crystal, space group, case, functional, lattice thermal conductivity [W/(m K)]
Cs4Ga14SnGe6Te32, R-3m, absolute temperature 300 K, ML-r2SCAN+rVV10, 0.5
K2YTl6Cl11, R-3, at 300 K, ML-r2SCAN+rVV10, 0.4
ScSb2BiO6, R3, at 300 K, ML-r2SCAN+U, 2.3
Cd2Si2C2SeS, P4/mmm, at 300 K, ML-r2SCAN+rVV10, 14